- junction between In0.0625Ga0.9375As and In0.125Al0.3125Ga0.5625As on GaAs(001): ML-HSE06+SOC (remark: this method failed a lab check) hole barrier from the first layer into the second 0.1 eV